Estimates for ideal, clean interfaces

At the estimated r2SCAN+rVV10 level, tetragonal MnGa (001) covered by orthorhombic PtGe (101) shows a work of separation of 3.3 J m-2.